SnGeO4 (Cmmm), substitutional boron impurity at the tin site
functional: ML-r²SCAN with HSE06 band edges
remark: further charges may be stable
ε(-/0) − Ev: 1.2 eV

sodium iridium oxide Na4IrO4 (P-1)
functional: ML-DFT (r2SCAN)
bulk modulus K: 56 GPa

Fm-3m RbCl(110) on Pnma PbCl2(001)
functional: ML-r²SCAN+rVV10 with HSE06 band edges
valence band offset of the film with respect to the substrate: -0.3 eV

titanium silver nitride Ti2AgN (Aem2)
functional: ML-DFT (r2SCAN)
bare plasma frequency ωpl: 2.8 eV

a-Al17.8Si11.1Y4.8Ti3.3O62.9
functional: an ML model of a learned potential
density: 3.1 g cm⁻³

Nb(110) bonded to NbSi2(11−21) (C40 type)
functional: ML-r²SCAN+rVV10
remark: this method failed a lab check
reversible work per unit area to separate the interface into two free surfaces: 4.3 J/m^2

Zr7Hf2Sr3Li12N18 (Cm), (110) face
functional: ML-DFT (r2SCAN)
surface energy γ: 1.3 J/m^2

MgZn35Te24Se12 (P-4m2)
functional: ML-r²SCAN+rVV10
formation energy per atom: -0.6 eV atom⁻¹

lithium indium telluride (LiInTe2) (I-42d)
functional: ML-r²SCAN+rVV10
direction-averaged coefficient of linear thermal expansion (CLTE) at 300 K: 10 ppm/K

rubidium silver niobium sulfide Rb2AgNbS4 (Fddd), hydrogen interstitial defect
functional: ML-r²SCAN+rVV10 with HSE06 band edges
remark: further charges may be stable
ε(0/+) − Ev: 1.8 eV

V2Be5HfCeB6 (Pmc2_1)
functional: ML-DFT (r2SCAN)
estimated energy gap: 0.0 eV

yttrium gold fluoride Y2Au5F21 (P2/c)
functional: ML-DFT (r2SCAN)
effective hole mass: 15 mₑ

Ti-In-Au compound TiIn5Au6 (Cmmm)
functional: ML-DFT (r2SCAN)
bare plasma frequency ωpl: 4.7 eV

HfTl2SnTe4Pb3Se3 (P1)
functional: ML-DD-r²SCANH with spin-orbit coupling
estimated energy gap: 0.7 eV

VTiSiC (P-3m1), (10-10) face
functional: ML-BEEF-vdW, on RPBE's structures
E_ads(H) from BEEF-vdW: -0.1 eV

amorphous Zr53Ti21Y13Si13 oxide
functional: ML-r²SCAN+rVV10
remark: a learned potential made the glass
density: 4.8 g cm⁻³

In(101) bonded to BaWO4(001) (scheelite type)
functional: ML-r²SCAN+rVV10
remark: this method failed a lab check
reversible work per unit area to separate the interface into two free surfaces: 0.4 J/m^2

YPt2 on SiGe(110)
functional: ML-DFT (r2SCAN)
interfacial energy: 0.1 J/m^2

β-AlxIn1−xGaO3 (x = 0.5)/β-(AlxIn1−x)2O3 (x = 0.75) interface, coherently strained to (001)-oriented β-Ga2O3
functional: an ML model of a dielectric-dependent hybrid + spin-orbit coupling
remark: this method failed a lab check
valence band offset of the first layer with respect to the second layer: 0.5 eV

barium zirconium phosphide Ba4ZrP4 (P4_2/nmc)
functional: ML-r²SCAN+rVV10
effective hole mass: 1.1 mₑ

Y-Al-Cu compound Y8Al2Cu (P2_1)
functional: ML-DFT (r2SCAN)
bare plasma frequency ωpl: 1.3 eV

amorphous Zr54Ba36B10 oxide
functional: ML-DFT (r2SCAN)
remark: a learned potential made the glass
static relative permittivity εr: 17

a-SiB0.375C1.333N1.458 (density 2.286 g/cm³)
functional: ML-DFT (r2SCAN)
remark: a learned potential made the glass
static relative permittivity εr: 9

Tl(0001) on LaScO3(001) (orthorhombic perovskite structure)
functional: ML-r²SCAN+rVV10
remark: this method failed a lab check
reversible work per unit area to separate the interface into two free surfaces: 0.6 J/m^2

La2BSbAs4O13 (P2_1/m), (010) face
functional: ML-DFT (r2SCAN)
IP: 6.1 eV

AlSc2LaBa2O8 (Pmc2_1)
functional: ML-DFT (r2SCAN)
formation energy per atom: -3.5 eV atom⁻¹

In0.5625Ga0.4375As0.0625Sb0.9375/InxAl1−xSb (x = 0.125) interface, coherently strained to (001)-oriented InAs
functional: ML-HSE06 + spin-orbit coupling
remark: this method failed a lab check
conduction band offset of the second layer with respect to the first layer: 0.6 eV

lanthanum cobalt telluride La3CoTe (Pnma)
functional: ML-r²SCAN+rVV10
formation energy per atom: -0.7 eV atom⁻¹

YIn3S6 (P21/m), at 300 K
functional: ML-DFT (r2SCAN)
lattice thermal conductivity without isotope scattering: 1.5 W m⁻¹ K⁻¹

4H-SiC(0001) contacted by MoN
functional: ML-r²SCAN with HSE06 band edges
remark: this method failed a lab check
Schottky barrier height for electrons: 1.4 eV

lanthanum tantalum nitride La3TaN4 (Pm-3m), (100) face
functional: ML-RPBE
adsorption energy of atomic oxygen at the GGA-RPBE level: -1.6 eV

beryllium silicon nitride (BeSiN2) (I-42d), substitutional tin impurity at the silicon site
functional: ML-hybrid DFT (HSE06)
remark: further charges may be stable
ε(-/0) − Ev: 5.1 eV